Estimates for ideal, clean interfaces

Task: estimate the estimated r²SCAN+rVV10 result for Fe$_{3}$O$_{4}$(100) deposited on monoclinic Ga$_{2}$O$_{3}$(100) (remark: this method failed a lab check: work of separation).
Answer: work of separation 1.57 J/m²

Task: estimate the estimated r²SCAN+rVV10 result for CaAg(001) deposited on BiInO$_{3}$(100) (remark: this method failed a lab check: work of separation).
Answer: work of separation 2.09 J/m²

Q: What does estimated r²SCAN+rVV10 give for CaZn$_{2}$P$_{2}$(10$\bar{1}$1) deposited on SiS$_{2}$(010)?
A: The work of separation is 0.26 J/m².

Task: estimate the estimated r²SCAN+rVV10 result for P4/nmm BaHBr(001) on Pnma SrCO3(101).
Answer: work of separation 0.31 J/m²

Task: estimate the estimated r²SCAN+rVV10 result for Pd$_{3}$B(001) deposited on Sr$_{2}$Nb$_{2}$O$_{7}$(010) (remark: this method failed a lab check: work of separation).
Answer: work of separation 0.89 J/m²

Task: estimate the estimated r²SCAN+rVV10 result for Pd$_{13}$Te$_{3}$(111) deposited on PtSn$_{2}$(111).
Answer: work of separation 2.59 J/m²

Task: estimate the estimated r²SCAN+rVV10 result for InTe(110) deposited on BaCu$_{2}$Se$_{2}$(001) (remark: this method failed a lab check: work of separation).
Answer: work of separation 1.11 J/m²

Q: What does estimated r²SCAN+rVV10 give for ScSi(010) deposited on CsICl$_{2}$(01$\bar{1}$2) (remark: this method failed a lab check: work of separation)?
A: The work of separation is 1.79 J/m².

Task: estimate the estimated r²SCAN+rVV10 result for SrZnF$_{4}$(112) deposited on CaF$_{2}$(111).
Answer: work of separation 1.09 J/m²

Task: estimate the estimated r²SCAN+rVV10 result for Mg(0001) deposited on C49-type TiSi$_{2}$(001) (remark: this method has passed no lab check, and failed one on pairs that react).
Answer: work of separation 1.79 J/m²

Task: estimate the estimated r²SCAN+rVV10 result for Mg$_{3}$NF$_{3}$(100) deposited on UO$_{3}$(100).
Answer: work of separation 0.74 J/m²

Q: What does estimated r²SCAN+rVV10 give for CoAl(110) deposited on Ta$_{2}$C(0001)?
A: The work of separation is 5.04 J/m².

Task: estimate the estimated r²SCAN+rVV10 result for YZn(110) deposited on MgTe$_{2}$(110) (remark: this method failed a lab check: work of separation).
Answer: work of separation 2.1 J/m²

Task: estimate the estimated r²SCAN+rVV10 result for FeSn(20$\bar{2}$1) deposited on monoclinic MoO$_{2}$(010).
Answer: work of separation 1.34 J/m²

Task: estimate the estimated r²SCAN+rVV10 result for PdGe(101) deposited on Ti$_{2}$O$_{3}$(0001).
Answer: work of separation 2.04 J/m²

Q: What does estimated r²SCAN+rVV10 give for Li(110) deposited on V-terminated VB$_{2}$(0001) (remark: this method has passed no lab check, and failed one on pairs that react)?
A: The work of separation is 2.13 J/m².

Q: What does estimated r²SCAN+rVV10 give for Ccce AuSn4(010) on I4/mmm Ba2ZrO4(001) (remark: this method failed a lab check: work of separation)?
A: The work of separation is 0.65 J/m².

Q: What does estimated r²SCAN+rVV10 give for Cr(100) deposited on InP(100) (remark: this method failed a lab check: work of separation)?
A: The work of separation is 2.59 J/m².

Q: What does estimated r²SCAN+rVV10 give for P63mc MoN(11-20) on R-3 La4Ti3O12(0001) (remark: this method failed a lab check: work of separation)?
A: The work of separation is 2.37 J/m².

Task: estimate the estimated r²SCAN+rVV10 result for HoS(100) deposited on YZn(110).
Answer: work of separation 1.43 J/m²

Q: What does estimated r²SCAN+rVV10 give for CrB(111) deposited on CdBr$_{2}$(0001) [4H polytype] (remark: this method failed a lab check: work of separation)?
A: The work of separation is 0.31 J/m².

Q: What does estimated r²SCAN+rVV10 give for Y$_{3}$Ge$_{5}$(010) deposited on NiTe$_{2}$(0001)?
A: The work of separation is 1.06 J/m².

Task: estimate the estimated r²SCAN+rVV10 result for TiSb$_{2}$(101) deposited on Ti$_{5}$Al$_{2}$C$_{3}$(0001).
Answer: work of separation 3.36 J/m²

Task: estimate the estimated r²SCAN+rVV10 result for YRh$_{2}$(111) deposited on Mg$_{4}$Nb$_{2}$O$_{9}$(0001) (remark: this method failed a lab check: work of separation).
Answer: work of separation 2.49 J/m²